Surrogate-model predictions

1. C in Fd-3m, Ag on C's site next to Al on C's site: ML-predicted HSE binding energy of the complex ((Ag(C)-Al(C))^0 from Ag(C)^+ + Al(C)^-, energy cost of separating the pair) 4.53 eV
2. monoclinic hafnium(IV) oxide, pair made of a missing O atom and a Be interstitial defect: ML-predicted HSE binding energy of the complex ((V(O)-Be(i))^2- from V(O)^- + Be(i)^-, energy cost of separating the pair) 1.51 eV
3. CuAu-I ordered As2GaIn in P-4m2, No. 115, pair made of Sr at the Ga position and a C interstitial defect, compositionally ordered alloy: ML-HSE binding energy of the complex ((Sr(Ga)-C(i))^- from Sr(Ga)^- + C(i)^0, energy cost of separating the pair) 0.37 eV
4. alpha-aluminum(III) oxide, pair made of C at the Al position and a K interstitial defect: ML-predicted HSE binding energy of the complex ((C(Al)-K(i))^+ from C(Al)^0 + K(i)^+, energy cost of separating the pair) 0.96 eV
5. HfZrO4 (hafnium zirconate) in Pc, No. 7, pair made of K at the Zr position and W at the Hf position, compositionally ordered alloy: ML-predicted HSE binding energy of the complex ((K(Zr)-W(Hf))^2- from K(Zr)^3- + W(Hf)^+, energy cost of separating the pair) 0.89 eV
6. zinc-blende ZnS in F-43m, interstitial C next to interstitial Na: estimated HSE binding energy of the complex (neutral pair from neutral constituents, energy cost of separating the pair) 1.83 eV
7. Ge (germanium), pair made of substitutional Al and a Ni interstitial defect: surrogate HSE binding energy of the complex ((Al(Ge)-Ni(i))^- from Al(Ge)^- + Ni(i)^0, energy cost of separating the pair) 0.18 eV
8. diamond cubic Si in Fd-3m, Ge on Si's site next to interstitial Mn: ML-HSE binding energy of the complex ((Ge(Si)-Mn(i))^0 from Ge(Si)^0 + Mn(i)^0, energy cost of separating the pair) 0.02 eV
9. β-gallium sesquioxide, pair made of In at the Ga position and Sc at the Ga position: estimated HSE binding energy of the complex ((In(Ga)-Sc(Ga))^0 from In(Ga)^0 + Sc(Ga)^0, energy cost of separating the pair) 0.01 eV
10. wurtzite GaN in P63mc, La on Ga's site next to Li on Ga's site: ML-HSE binding energy of the complex (Fermi level at the conduction band minimum, energy cost of separating the pair) 0.28 eV
11. h-BN in P63/mmc, Si on B's site next to interstitial F: ML-predicted HSE binding energy of the complex ((Si(B)-F(i))^0 from Si(B)^+ + F(i)^-, energy cost of separating the pair) 2.04 eV
12. zinc-blende GeSi, pair made of P at the Ge position and S at the Si position, compositionally ordered alloy: ML-HSE binding energy of the complex (Fermi level at the conduction band minimum, energy cost of separating the pair) 1 eV